Calculated results with some random noise added

- alpha-aluminium oxide, C(Al)–Si(Al) pair: approximate HSE06 (remark: C_Al–Si_Al(-3) has rearranged away from the named sites; the host may rearrange around C_Al–Si_Al(-3); C_Al–Si_Al(-4) can rearrange into a lower defect; C_Al–Si_Al(-4) has rearranged away from the named sites; the host may rearrange around C_Al–Si_Al(-4); C_Al–Si_Al(-4) may not be converged) (3-/4-) defect level below the bottom of the conduction band 1.01 eV
- cubic zinc(II) sulfide, Ag(Zn)–V(Zn) pair: approximate HSE06 (remark: Ag_Zn–v_Zn can rearrange into a lower defect) (1-/2-) defect level below the bottom of the conduction band 2.17 eV
- wurtzite AlN (P63mc), Hf on Al's site: approximate HSE06 (1+/0) defect level below the bottom of the conduction band 0.15 eV
- hafnium zirconate (HfZrO₄) (Pc), La(Hf)–Ta(Hf) pair, ordered alloy structure: approximate HSE06 (remark: some electrons of La_Hf–Ta_Hf(-3) may be the host's own) (2-/3-) defect level below the bottom of the conduction band 0.35 eV
- β-trisilicon tetranitride, C(Si)–O(N) pair: approximate HSE06 (remark: some electrons of C_Si–O_N(-3) may be the host's own) (2-/3-) defect level below the bottom of the conduction band 1.18 eV
- zinc-blende GaSb (F-43m), Sb vacancy: approximate HSE06 (remark: v_Sb(-1) can rearrange into a lower defect; v_Sb(-2) can rearrange into a lower defect; v_Sb can rearrange into a lower defect; at or just beyond a band edge in HSE06) (1-/2-) defect level below the bottom of the conduction band -0.21 eV
- monoclinic hafnium dioxide, Ta(Hf)–Hᵢ pair: approximate HSE06 (1-/2-) defect level below the bottom of the conduction band -0.01 eV
- cubic diamond (carbon), Be(C)–Sn(C) pair: approximate HSE06 (0/1-) defect level below the bottom of the conduction band 0.6 eV